Predictions of a model fitted to DFT for materials that may not exist (not calculations)

Sr2As4Ga3Rh (P-4m2) by ML-r²SCAN => shear modulus 25.3 GPa
amorphous Si12Sb14Te74 by ML-r²SCAN+D3 (remark: a learned potential made the glass) => estimated gap without tail states 1.02 eV